# Neural-network predictions for materials that may not exist (not simulated directly)

ML-r2SCAN meta-GGA run on monoclinic Pd₆AgZn [C2/m, #12], (001) face finished: vacuum work function = 4.81 eV
ML-r2SCAN meta-GGA run on orthorhombic HfAl₃InO₈ [Pmm2, #25], T/K = 300 finished: lattice thermal conductivity κ_pure of isotopically pure material = 9.2 W/(m K)
an ML model of the study of adsorption in HSE06 (starting from r2SCAN+rVV10's structures) run on Li5Ca4Al5Zn10Cd6S30 [P-1], (103) surface finished: energy of oxygen adsorption with the Heyd–Scuseria–Ernzerhof (HSE06) functional = 1.23 eV
ML-HSE06 hybrid DFT run on tetragonal Li₃MgBe₂P₃ [I4mm, #107], (001) face, from the bulk band edges finished: ionization potential (IP) = 3.57 eV